monoclinic Zn2LaAsO6 (10-1) surface [P21/c, monoclinic]
functional: ML-DFT-r2SCAN
filled surface states above valence top: 0.24 eV

orthorhombic Al2CO5 (100) surface [Pnma, orthorhombic]
functional: ML-DFT-r2SCAN
filled surface states above valence top: 0.50 eV

monoclinic sodium indium antimonide (NaInSb4) [C2, monoclinic], (310) facet
functional: ML-r²SCAN+rVV10
filled surface states above valence top: 0.17 eV

CoPTe [Pbca], (010) surface
functional: ML-DFT-r2SCAN
filled surface states above valence top: 0.17 eV

rhombohedral sodium rhodium fluoride (NaRhF6) [R-3, rhombohedral], (01-12) facet
functional: ML-DFT-r2SCAN
filled surface states above valence top: 0.16 eV

monoclinic barium magnesium zinc fluoride (BaMgZnF6) [C2/c, monoclinic], (112) facet
functional: ML-r²SCAN+U
filled surface states above valence top: 0.31 eV

trigonal zirconium selenite (10-10) surface [P-3m1, trigonal]
functional: ML-r²SCAN+rVV10
filled surface states above valence top: 0.6 eV

Ba6Bi2AsP [P21/c], (001) surface
functional: ML-r²SCAN+rVV10
filled surface states above valence top: 0.19 eV